Surrogate-model predictions

surrogate HSE06 gives F on O's site next to La on Hf's site in monoclinic HfO2 (space group P21/c) (remark: shallow levels aren't counted) a (+/2+) charge transition level above the VBM of 0.2 eV.